Learned estimates of DFT results for possibly hypothetical materials.

Compound; Theory; Remark; Work of separation per unit area [J/m²]
Cmcm YSi(001) on P4/nmm BaHBr(001); ML-r²SCAN+rVV10; this method failed a lab check; 0.45
Bi2Ir2O7(100)/TiW(111) [bcc (111)] stack; ML-r²SCAN+rVV10; this method failed a lab check; 5.92
PdCu3(111)/AlAs(110) stack; ML-r²SCAN+rVV10; this method failed a lab check; 1.83
Te2SO7(010)/AsS2(100) stack; ML-r²SCAN+rVV10; this method failed a lab check; 0.13
CaCrO4(110)/HfS2(0001) stack; ML-r²SCAN+rVV10; this method failed a lab check; 0.25
Ti3AlN(110)/Pt(111) stack; ML-r²SCAN+rVV10; this method failed a lab check; 6.13
CaF2(110)/BeO(10-10) stack; ML-r²SCAN+rVV10; this method failed a lab check; 0.92
Pnma NiSi(001) on I4/mmm Na3PaF8(001); ML-r²SCAN+rVV10; this method failed a lab check; 0.58
CaF2(110)/monoclinic Ga2O3(100) stack, fit 2; ML-r²SCAN+rVV10; this method failed a lab check; 0.74
Sr2TiO4(001)/AlGaAs2(100) [zincblende (110)] stack; ML-r²SCAN+rVV10; this method failed a lab check; 1.03
P63/mmc Cr2AlC(0001) on Fm-3m BaSe(100); ML-r²SCAN+rVV10; this method failed a lab check; 1.32
R-3c CaCO3(10-14) on R-3m Bi2Se3(0001); ML-r²SCAN+rVV10; this method failed a lab check; 0.28
RbLaO2(0001)/cubic C(111) stack; ML-r²SCAN+rVV10; this method failed a lab check; 0.62
MgAl2O4(100)/KErS2(0001) stack; ML-r²SCAN+rVV10; this method failed a lab check; 0.77
Os(0001)/RbIO3(11-20) stack; ML-r²SCAN+rVV10; this method failed a lab check; 1.69
P-62m Pd2Ge(10-11) on C2/c Bi2Ti4O11(100); ML-r²SCAN+rVV10; this method failed a lab check; 0.75